Machine-learning estimates, not calculations

[ML-estimated HSE06] α-quartz SiO2, Ge–Cr defect pair (Ge_{Si}–Cr_{i}): binding energy E_b (Fermi level at the valence band maximum, isolated defects minus complex) = 0.11 eV